Machine-learning estimates

ML-r2SCAN meta-GGA predicts that LiTb16P15 in #229 (remark: 4f levels left out) has an estimated VBM–CBM gap of 0.0 eV.